Values estimated by a neural network for possibly hypothetical materials.

ML-r2SCAN meta-GGA run on TiPdIn₂ (P4/mmm, tetragonal) finished: absorptive part of the interband relative permittivity at 1.25 eV = 27